Estimates for ideal, clean interfaces

{"formula": "rhombohedral RbSmS2(10-14) grown on α-Mg3Sb2(10-11)", "xc": "ML-estimated r2SCAN+rVV10", "work of separation (WoS) [J/m²]": 0.73}